# Neural-network predictions for materials that may not exist

Bi<sub>2</sub>CoSc<sub>6</sub> (I4/mmm); ML-DFT (PBEsol); K<sub>0</sub>: 71 GPa
Tm4Al3Ag3S12 (Pna21); ML-DFT (r2SCAN); ε<sub>∞</sub>: 6.02
amorphous Pb62Ba14Te14Bi10 oxide; ML-r2SCAN+rVV10 (remark: a learned potential made the glass); E: 29.9 GPa
dicalcium aluminate (Ca<sub>2</sub>Al<sub>2</sub>O<sub>5</sub>) (Ima2), neutral Ca-site vacancy (V<sub>Ca</sub>), at the Ca-rich extreme; ML-DFT (r2SCAN); formation energy E<sub>f</sub>: 8.81 eV
film of La<sub>3</sub>Ta on amorphous HfO<sub>2</sub>; ML-DFT (r2SCAN) (remark: a learned potential made the glass; this method failed a lab check); effective work function: 3.29 eV
Pd<sub>6</sub>Zr<sub>2</sub>C<sub>4</sub>O (P4/mmm); ML-DFT (r2SCAN); shear modulus G: 69 GPa
Pd<sub>4</sub>Ge<sub>3</sub>P<sub>5</sub> (Pc); ML-DFT (r2SCAN); K<sub>0</sub>: 125 GPa
La<sub>3</sub>Sn<sub>6</sub>Ge<sub>2</sub>P<sub>3</sub>Pt(101) (P2/m); ML-DFT (r2SCAN); work function Φ: 4.03 eV
β-Al<sub>0.75</sub>In<sub>0.5</sub>Ga<sub>0.75</sub>O<sub>3</sub>–β-Al<sub>x</sub>In<sub>1−x</sub>GaO<sub>3</sub> (x = 0.75) heterointerface grown on β-In<sub>0.25</sub>Ga<sub>1.75</sub>O<sub>3</sub>(−201); an ML model of a dielectric-dependent hybrid+SOC (remark: this method failed a lab check); band offset CBM(β-Al<sub>0.75</sub>In<sub>0.25</sub>GaO<sub>3</sub>) − CBM(β-Al<sub>0.75</sub>In<sub>0.5</sub>Ga<sub>0.75</sub>O<sub>3</sub>): 0.23 eV
body-centered tetragonal indium, dilute solid solution of silver; ML-DFT (r2SCAN); impurity solution energy relative to its pure element: 0.30 eV
NiTe<sub>2</sub>–single-layer MoSSe (Se side down) interface; ML-r2SCAN+rVV10; unrelaxed interfacial cleavage energy: 0.30 J/m²
PdW<sub>2</sub>Ga (P4bm); ML-DFT (r2SCAN); shear modulus G: 91 GPa
Os(0001) deposited on KCl(110) (rock salt type); ML-r2SCAN+rVV10 with HSE06 band edges; n-type Schottky barrier height: 2.87 eV
Pd<sub>6</sub>LaSb<sub>4</sub> (P-6m2); ML-DFT (r2SCAN); ħω_p: 3.57 eV
YSb<sub>3</sub>Te<sub>6</sub> (R3m), Y/Sb site exchange, charge: 0; ML-r2SCAN+rVV10; E<sub>f</sub> (close antisite pair): -0.10 eV
V<sub>5</sub>Na<sub>2</sub>K<sub>3</sub>O<sub>15</sub> (Pm), Br-for-O substitution (Br<sub>O</sub>); ML-r2SCAN with HSE06 band edges (remark: further charges may be stable); (0/+1) level relative to the valence band maximum: 2.63 eV